Within ML-r²SCAN and HSE06, Co1 O1 S1 Sr1 (P6<sub>3</sub>mc) is found to have a normal-incidence reflectivity from ε<sub>∞</sub> of 0.13.

Co1 In1 Zn2 (Cmcm) was studied in ML-r2SCAN, where its spectral reflectance R(λ) at 450 nm equals 59 %.

PbVO2(SeO3)F (Pbca) was studied in ML-r²SCAN + spin-orbit coupling, where its k-linear conduction-band spin-splitting coefficient equals 0.000 eV Å.

Fe7 Si2 (P-3m1) was studied in ML-r2SCAN, where its energy of the lowest-lying plasmon equals 20 eV.

Within ML-r²SCAN+U and HSE06, Ti2VO(P2O7) (P21/c) is found to have a highest LO frequency of the IR-active modes of 1180 cm⁻¹.

Ba3 C1 Co3 Cr5 Ir20 (Immm) was studied in ML-r2SCAN, where its largest atomic magnetic moment equals 2.4 μB.

The (0001) surface of Ge1 S2 (R-3m) was studied in ML-r²SCAN+rVV10, where its predicted forbidden gap width at the crystal surface equals 1.0 eV.

C3 Nb4 (R-3m) was studied in ML-r2SCAN, where its average imaginary part of the interband relative permittivity (800–2500 nm) equals 44.

Cu1 Ge3 Pt3 Se22 W6 (Pmm2) was studied in ML-r²SCAN+rVV10, where its Re ε<sub>r</sub> at 633 nm wavelength equals 13.

Within ML-r2SCAN, Cs1 Se8 Zr6 (R32) is found to have a spectral reflectance R(λ) at 550 nm of 31 %.

Mn12 Nb1 (I-4m2) was studied in ML-r2SCAN, where its density ρ equals 6.8 g/cm3.

Within ML-r2SCAN, Cu4 Ti1 Zr1 (F-43m) is found to have a spectral reflectance R(λ) at 550 nm of 62 %.

Within ML-r²SCAN shifted to the HSE06 gap, Ba1 Hf4 N6 (Cmcm) is found to have a n<sub>∞</sub> of 2.8.

Within ML-r²SCAN shifted to the HSE06 gap, Ge1 Hf1 Ni1 (F-43m) is found to have a n<sub>∞</sub> of 4.2.

The (103) surface of Ra6IrRuO10 (Immm) was studied in ML-r2SCAN, where its mean in-plane tensile surface stress equals 1.0 N/m.

Within ML-r²SCAN+rVV10, Au1 Fe1 Sb6 (C2/m) is found to have a vib. free energy (600 K) of -201 meV per atom.

TlSrF3 (Pc) (at 300 K) was studied in ML-r²SCAN+U, where its phonon thermal conductivity equals 0.8 W/mK.

Within ML-r2SCAN, Al3 Ir1 Te1 (Imma) is found to have an ε″ (interband, 3 eV) of 13.

Cs2WOCl5 (I4mm) was studied in ML-r²SCAN+U+rVV10 shifted to the HSE06 gap, where its direct absorption onset at α = 1 μm⁻¹ equals 3.4 eV.

Hg1 Mn1 Te4 (P2<sub>1</sub>/c) was studied in ML-r²SCAN+rVV10, where its band gap pressure coefficient equals -119 meV/GPa.

Within ML-r2SCAN, Cu5 Si1 Zn1 (R3m) is found to have a bare conduction-electron plasma energy E<sub>p</sub> of 7.0 eV.

Ca1 Ti1 Zn3 (Pnma) was studied in ML-r²SCAN+U+rVV10, where its tensile modulus equals 94 GPa.

Fe2 Ru3 Sc1 (P-3m1) was studied in ML-r2SCAN, where its product of resistivity and electron mean free path along the least favourable axis equals 20 ×10⁻¹⁶ Ω m².

Within ML-HSE06, Ba1 F6 Ir1 (R-3) is found to have an electronic part of the polarisability (α<sub>el</sub>) of 9 Å³ per formula unit.